Approximate values from a learned model for real and hypothetical materials

ML-r²SCAN shifted to the HSE06 gap+SOC predicts that tetragonal Sn5TeO4 [I4, tetragonal] has a birefringence Δn at long wavelengths of 0.37.

ML-r²SCAN+rVV10 shifted to the HSE06 gap predicts that monoclinic O9H24Co2N2 [P2/c, monoclinic] has a photon energy at which the direct absorption coefficient reaches 1 μm⁻¹ of 4.93 eV.